* Y₂Te₃(101) surface (C2/c): ML-RPBE C adsorption energy (RPBE) 4.26 eV
* NbFeSn4 (P4/nbm), (001) surface: ML-RPBE N adsorption energy (RPBE) 0.70 eV
* Rh₉YLa₂(101̄7) surface (R3̄m): ML-DFT-r2SCAN r²SCAN adsorption energy of N -1.15 eV
* Bi₂PoO₂(001) surface (I4/mmm): ML-DFT-r2SCAN r²SCAN adsorption energy of H 0.54 eV
* Ga₃Au₅Ca₂(101) surface (Ibam): an ML model of the study of adsorption in HSE06+D4 (starting from r²SCAN's structures) HSE06+D4 adsorption energy of oxygen -0.24 eV
* Rh₉Ir₄Tc₃Y₈(1̄11) surface (P1̄): ML-DFT-r2SCAN r²SCAN adsorption energy of N -1.68 eV
* TiC (Fm-3m), (100) surface: ML-RPBE N adsorption energy (RPBE) 0.10 eV
* Y₂Ca₃Sb₄(010) surface (Cmcm): ML-DFT-r2SCAN r²SCAN adsorption energy of H 0.50 eV